Surrogate-model predictions (not calculations):

Crystal, Method, Remark, Effective work function [eV]
"interface between crystalline Pd3AlN4 and HfO2, with 7 interfacial O atoms per nm²", ML-r2SCAN, a learned potential made the glass; this method failed a lab check, 5.15
"interface between crystalline Sn3Ti and ZrO2, with 7 interfacial O atoms per nm²", ML-r2SCAN, a learned potential made the glass; this method failed a lab check, 4.21
interface between crystalline Bi3Os and HfSiO4, ML-r2SCAN, a learned potential made the glass; this method failed a lab check, 4.39
interface between crystalline TiAlN2 and HfSiO4, ML-r2SCAN, a learned potential made the glass; this method failed a lab check, 3.70
interface between TlSn and ZrO2, ML-r2SCAN, a learned potential made the glass; this method failed a lab check, 4.08
"interface between crystalline RuTi and Al2O3, with 7 interfacial O atoms per nm²", ML-r2SCAN, a learned potential made the glass; this method failed a lab check, 4.38
"interface between crystalline W3MoC4 and HfSiO4, with 4.5 interfacial O atoms per nm²", ML-r2SCAN, a learned potential made the glass; this method failed a lab check, 5.53
Pb3Sc on amorphous HfO2, ML-r2SCAN, a learned potential made the glass; this method failed a lab check, 3.56
interface between crystalline Ir3Cu and ZrO2, ML-r2SCAN, a learned potential made the glass; this method failed a lab check, 4.87
interface between Zr3La and HfO2, ML-r2SCAN, a learned potential made the glass; this method failed a lab check, 3.33
"interface between crystalline Hf3MoC4 and HfO2, with 2 interfacial O atoms per nm²", ML-r2SCAN, a learned potential made the glass; this method failed a lab check, 4.80
crystalline HfAlC2 on amorphous HfSiO4 with 2 O/nm² between them, ML-r2SCAN, a learned potential made the glass; this method failed a lab check, 3.86
crystalline NbTiC2 on amorphous ZrO2 with 7 O/nm² between them, ML-r2SCAN, a learned potential made the glass; this method failed a lab check, 3.77
interface between YZr and Al2O3, ML-r2SCAN, a learned potential made the glass; this method failed a lab check, 3.44
interface between NiPd and HfO2, ML-r2SCAN, a learned potential made the glass; this method failed a lab check, 4.64
interface between crystalline Tl3PtN4 and SiO2, ML-r2SCAN, a learned potential made the glass; this method failed a lab check, 3.86